Answer: the room-temperature ML-estimated modulus of elasticity of Mn$_2$V$_3$N$_3$O$_2$ is 110 gigapascals.
ML-estimated average atomic volume of K$_2$AsI$_3$F$_2$ at 300 K: 32.9 Å³
ML-estimated linear thermal expansion coefficient (MnFe$_2$): 9 10⁻⁶/K
props['Ta$_3$TiS$_6$']['ML-estimated Debye temperature'] = '327 kelvin'
Near room temperature, the ML-estimated E_g of AlZnRhO4 is 2.74 eV.
Furthermore, rhombohedral TlSbSeS (R-3m) exhibits an ML-estimated bandgap of 0.66 eV.
Meanwhile, the ML-estimated band gap of RbZrAgO$_3$ is 3.93 eV.
Re: ML-estimated rigidity modulus of C$_2$H$_5$Rh$_9$O
It's 64 GPa.